Estimates, from a fitted model

Columns: ML-estimated refraction index; ML-estimated static dielectric constant ε(0)
Li2AgBiF6 is 1.64 16
Al0.64In0.13C0.0138B0.2162N is 2.13 11
Ba0.3Sr1.7ZnWO6 is 2.07 24
Sr5TaN5 is 2.43 16
NiMoH2TeO7 is 2.02 11
CsCuF3 is 1.56 6.6
Ag3SbO3 is 2.52 13
K8C2SO4 is 1.65 7.8